Within ML-r²SCAN, the Cr24 K11 N36 (0001) surface in P-31m is found to have a surface energy σ of 0.5 J/m2.

Within ML-r²SCAN+rVV10 with HSE06 band edges, cubic Sc2O3(110)/cubic ZnS(110) is found to have a hole barrier from Sc2O3 into ZnS of -1.7 eV.

Within ML-r²SCAN+rVV10 with HSE06 band edges, the single-layer WSSe (S side down)/Ru(10-11) interface (remark: this method failed a lab check) is found to have an electron Schottky barrier of 0.7 eV.

F6 Fr3 Rh1 in Fm-3m (absolute temperature 300 K) was studied in ML-r²SCAN, where its kL (no isotope scattering) equals 0.8 W/m-K.